Predictions of a model fitted to DFT for real and hypothetical materials (not first-principles results):

Task: estimate the ML-DFT (r2SCAN) result for PaSr2Cs3O6 (space group C2/m).
Answer: Eg (r2SCAN, no SOC) 3.28 eV

Q: What does ML-DFT (r2SCAN) give for FeGa2YB4O12 (space group C2)?
A: The Eg (r2SCAN, no SOC) is 2.30 eV.

Task: estimate the ML-DFT (r2SCAN) result for AlCaC2 (space group P1).
Answer: Eg (r2SCAN, no SOC) 0.43 eV

Q: What does ML-DFT (r2SCAN) give for KSr4B3O9 (space group Ama2)?
A: The Eg (r2SCAN, no SOC) is 5.15 eV.

Task: estimate the ML-DFT (r2SCAN) result for Rb6CaBr8 (space group P-3m1).
Answer: Eg (r2SCAN, no SOC) 4.94 eV

Task: estimate the ML-DFT (r2SCAN) result for Li2Ag3IO6 (space group C2/m).
Answer: Eg (r2SCAN, no SOC) 0.75 eV

Q: What does ML-DFT (r2SCAN) give for InBa2Se4 (space group P-1)?
A: The Eg (r2SCAN, no SOC) is 1.55 eV.

Q: What does ML-DFT (r2SCAN) give for Au2KFrSe2 (space group Amm2)?
A: The Eg (r2SCAN, no SOC) is 2.14 eV.

Task: estimate the ML-DFT (r2SCAN) result for Cs2K2B10Se17 (space group C2/c).
Answer: Eg (r2SCAN, no SOC) 2.46 eV

Q: What does ML-DFT (r2SCAN) give for TlSeCl3 (space group P2_1/m)?
A: The Eg (r2SCAN, no SOC) is 2.54 eV.

Task: estimate the ML-DFT (r2SCAN) result for Sr2BaPo3 (space group P-3m1).
Answer: Eg (r2SCAN, no SOC) 1.90 eV

Q: What does ML-DFT (r2SCAN) give for NbCoBa2O6 (space group Fm-3m)?
A: The Eg (r2SCAN, no SOC) is 1.51 eV.

Task: estimate the ML-DFT (r2SCAN) result for TaScAc2GeO9 (space group P-1).
Answer: Eg (r2SCAN, no SOC) 4.35 eV

Q: What does ML-DFT (r2SCAN) give for Ca26H28CdV4O8 (space group R3m)?
A: The Eg (r2SCAN, no SOC) is 0.75 eV.

Q: What does ML-DFT (r2SCAN) give for C18H17N3OS (space group P-1)?
A: The Eg (r2SCAN, no SOC) is 2.73 eV.

Task: estimate the ML-DFT (r2SCAN) result for Pt3BiCuTiO10 (space group P2_1).
Answer: Eg (r2SCAN, no SOC) 0.33 eV

Task: estimate the ML-DFT (r2SCAN) result for Ba3B4O9 (space group R3).
Answer: Eg (r2SCAN, no SOC) 5.00 eV

Q: What does ML-DFT (r2SCAN) give for LaBaBS4 (space group P2_1/m)?
A: The Eg (r2SCAN, no SOC) is 2.47 eV.

Task: estimate the ML-DFT (r2SCAN) result for LaVO4 (space group I41/a).
Answer: Eg (r2SCAN, no SOC) 3.44 eV

Task: estimate the ML-DFT (r2SCAN) result for Th3PN3 (space group R-3).
Answer: Eg (r2SCAN, no SOC) 0.86 eV

Q: What does ML-DFT (r2SCAN) give for Na2TlSbS4 (space group I-42m)?
A: The Eg (r2SCAN, no SOC) is 2.15 eV.

Task: estimate the ML-DFT (r2SCAN) result for SrMgSiO4 (space group Imma).
Answer: Eg (r2SCAN, no SOC) 4.67 eV

Task: estimate the ML-DFT (r2SCAN) result for Zn2BiO3Br (space group R-3c).
Answer: Eg (r2SCAN, no SOC) 3.16 eV

Task: estimate the ML-DFT (r2SCAN) result for ordered Sr0.5Ca0.5MgF4 (space group I-4m2).
Answer: Eg (r2SCAN, no SOC) 7.57 eV

Q: What does ML-DFT (r2SCAN) give for Nb2InBaN5 (space group P2_1)?
A: The Eg (r2SCAN, no SOC) is 2.13 eV.

Task: estimate the ML-DFT (r2SCAN) result for Y2CN3Br (space group Cmmm).
Answer: Eg (r2SCAN, no SOC) 2.16 eV

Q: What does ML-DFT (r2SCAN) give for C14H40N6O16 (space group P-1)?
A: The Eg (r2SCAN, no SOC) is 3.82 eV.

Q: What does ML-DFT (r2SCAN) give for Sn2AsBr7 (space group Pnma)?
A: The Eg (r2SCAN, no SOC) is 2.56 eV.

Q: What does ML-DFT (r2SCAN) give for C13H13FO4 (space group P-1)?
A: The Eg (r2SCAN, no SOC) is 3.02 eV.

Q: What does ML-DFT (r2SCAN) give for C4H5N3 (space group Cmcm)?
A: The Eg (r2SCAN, no SOC) is 4.00 eV.

Task: estimate the ML-DFT (r2SCAN) result for C22H10F4As2 (space group P-1).
Answer: Eg (r2SCAN, no SOC) 3.01 eV

Q: What does ML-DFT (r2SCAN) give for BeSb3SeBr4Cl5 (space group I4/m)?
A: The Eg (r2SCAN, no SOC) is 2.52 eV.